Values estimated by a neural network for real and hypothetical materials:

[ML-r2SCAN with hybrid band edges] GaP/amorphous Al2Hf2O7 interface (remark: a learned potential made the glass; this method failed a lab check): electron barrier from GaP into Al2Hf2O7 = 1.77 eV
[ML-r2SCAN with hybrid band edges] amorphous Ta0.9Nb0.1O2.5 on Si (remark: a learned potential made the glass; this method failed a lab check): electron barrier from Si into Ta0.9Nb0.1O2.5 = 0.52 eV